Surrogate-model predictions

| compound | functional | remark | work per unit area to separate the interface into two free surfaces [J m-2] |
|---|---|---|---|
| I4/m Ti₅Te₄(110) on a R3̄ SbI₃(101̄1) substrate | estimated r²SCAN+rVV10 | this method failed a lab check: work of separation | 0.5 |
| Pm3̄m YPt₃(110) on a Fm3̄m NdSe(100) substrate | estimated r²SCAN+rVV10 | - | 2.8 |
| Fm3̄m HfC(100) on a P6₃/mmc Ru(101̄0) substrate | estimated r²SCAN+rVV10 | - | 3.4 |
| Fm3̄m Co(110) on an I4̄2d AgAlTe₂(110) substrate | estimated r²SCAN+rVV10 | this method failed a lab check: work of separation | 2 |